Learned estimates of DFT results (not first-principles results).

[ML-r2SCAN] Co4 Sr1 Th4 [P42/n]: C33 = 101 GPa
[ML-r2SCAN] La6Al20Si2Ir3Ru3 [P-3m1]: C33 = 185 GPa
[ML-r2SCAN] Hf1 In3 Ni2 Pt1 [I422]: C33 = 202 GPa
[ML-r2SCAN] Ag3 Ni11 Zn11 [R-3m]: C33 = 256 GPa
[ML-r2SCAN+U] Ga1 Mn1 O6 Os1 [P31m]: C33 = 264 GPa
[ML-r2SCAN] ScZrPdSi2 [C2/m]: C33 = 251 GPa
[ML-r2SCAN] La3Ti8Zn8Pd13 [Cmc21]: C33 = 173 GPa
[ML-r2SCAN+U] Bi1 Ga1 O6 Ti1 [C2/c]: C33 = 246 GPa
[ML-r2SCAN] As11 Ni16 Sb5 Sr8 [Amm2]: C33 = 106 GPa
[ML-r2SCAN] Ce1 Nb5 [P6/mmm]: C33 = 198 GPa
[ML-r2SCAN] Ca7 Li4 N16 Sr8 Zn7 [P-1]: C33 = 141 GPa
[ML-r2SCAN] Ir1 Ni6 Pd3 Sc2 Y5 [R-3m]: C33 = 172 GPa